Predictions of a model fitted to DFT for materials that may not exist (not simulated directly):

When hexagonal Ba3 Ca3 N6 Sc2 (No. 176) is calculated with ML-DFT-r2SCAN, the high-frequency dielectric constant ε_∞ is 6.26. When tetragonal In2 O4 Zn1 (No. 88) is calculated with ML-DFT-r2SCAN, the optical dielectric constant calculated with r2SCAN is 4.34. We ran ML-DFT-r2SCAN on Be4S3Se (I-42m) and found that its optical dielectric constant calculated with r2SCAN is 5.13. When tetragonal Ba1 In2 Se5 Sr1 (No. 140) is calculated with ML-r2SCANh, the high-frequency dielectric constant ε_∞ is 6.26. When orthorhombic Al1 As2 K2 Li1 (No. 72) is calculated with ML-DFT-r2SCAN, the optical dielectric constant calculated with r2SCAN is 5.83. When monoclinic Ca1 Ga1 O5 Ta1 (No. 15) is calculated with ML-DFT-HSE06, the high-frequency dielectric constant ε_∞ is 3.65. We ran ML-DFT-r2SCAN on orthorhombic Na2 S4 Se1 (No. 62) and found that its optical dielectric constant calculated with r2SCAN is 4.13. We ran ML-HSEsol on cubic Cd1 Gd2 S4 (No. 227) and found that its high-frequency dielectric constant ε_∞ is 5.38. We ran ML-DFT-r2SCAN on orthorhombic H8 Na2 Ni1 Zn2 (No. 55) and found that its high-frequency dielectric constant ε_∞ is 4.22. We ran ML-PBEsol+U on orthorhombic MoO₃ (molybdic anhydride) (No. 46) and found that its high-frequency dielectric constant ε_∞ is 5.37. We ran ML-DFT-r2SCAN on rhombohedral RbInSe₂ (rubidium indium selenide) (No. 146) and found that its optical dielectric constant calculated with r2SCAN is 4.57. When Na2CdI3Br (Cmmm) is calculated with ML-DFT-r2SCAN, the optical dielectric constant calculated with r2SCAN is 3.61. When Ba4Mg2Al3In3As10 (R3m) is calculated with ML-DFT-HSE06, the high-frequency dielectric constant ε_∞ is 9.3. When SrMgTl4Sn2O12 (R3) is calculated with ML-DFT-r2SCAN, the high-frequency dielectric constant ε_∞ is 5.47. When tetragonal Fr1 Rb2 Ta1 Te4 (No. 121) is calculated with ML-DFT-HSE06, the high-frequency dielectric constant ε_∞ is 4.50. We ran ML-DFT-HSE06 on trigonal Ca2 S3 Sr1 (No. 164) and found that its high-frequency dielectric constant ε_∞ is 4.40. When monoclinic H4 N2 Na2 O2 Si1 (No. 14) is calculated with ML-DFT-r2SCAN, the high-frequency dielectric constant ε_∞ is 2.46. We ran ML-DFT-HSE06 on KMnF4·H2O (C2/c) and found that its high-frequency dielectric constant ε_∞ is 2.14. When orthorhombic Ge2 O5 Zn1 (No. 64) is calculated with ML-DFT-r2SCAN, the high-frequency dielectric constant ε_∞ is 3.77. When tetragonal O5 Sc2 Se1 Sr3 (No. 123) is calculated with ML-DFT-HSE06, the high-frequency dielectric constant ε_∞ is 4.13. We ran ML-DFT-r2SCAN on CaMg6ZnO8 (P4/mmm) and found that its high-frequency dielectric constant ε_∞ is 3.34. We ran ML-DFT-HSE06 on monoclinic Cl2 Cr1 O2 (No. 14) and found that its high-frequency dielectric constant ε_∞ is 3.17. When Na2PdCl4 (P-62m) is calculated with ML-r2SCAN and r2SCAN+rVV10, the high-frequency dielectric constant ε_∞ is 3.06. We ran ML-DFT-HSE06 on Li3Ca2U2Ag2S10 (Cc) and found that its high-frequency dielectric constant ε_∞ is 6.00. When rhombohedral Ba1 Hf1 N2 (No. 166) is calculated with ML-DFT-r2SCAN, the optical dielectric constant calculated with r2SCAN is 9.6. We ran ML-DFT-HSE06 on RaGaSnH (P3m1) and found that its high-frequency dielectric constant ε_∞ is 14.7. We ran ML-DFT-r2SCAN on triclinic Bi1 Ga3 O6 (No. 2) and found that its high-frequency dielectric constant ε_∞ is 4.27. We ran ML-DFT-r2SCAN on orthorhombic Be2 Mo1 N4 W1 (No. 31) and found that its optical dielectric constant calculated with r2SCAN is 11.5. When Y4AlGa3O12 (Cmce) is calculated with ML-HSE06, on the structure from r2SCAN, the high-frequency dielectric constant ε_∞ is 3.74. When tetragonal Bi6 In2 S9 Se3 (No. 82) is calculated with ML-r2SCAN+U+rVV10 and PBEsol+U, the high-frequency dielectric constant ε_∞ is 13.4. We ran ML-r2SCAN+U and HSE06 on rhombohedral Ba1 K2 N6 Ni1 O12 (No. 166) and found that its high-frequency dielectric constant ε_∞ is 2.56. We ran ML-r2SCAN+U and HSE06 on Rb2PuO4 (I4/mmm) and found that its high-frequency dielectric constant ε_∞ is 3.61.